| Compound | Symmetry | System | Theory | Result |
|---|---|---|---|---|
| Bi3YO6 | P4_2/mnm | Bi vacancy diffusion, ion charge: 3, path: the easiest | ML-HSE06 on a learned potential's paths | migration barrier 1.41 eV |
| MnPt4 | I4/m | - | ML-DFT (r2SCAN) | bulk modulus 228 GPa |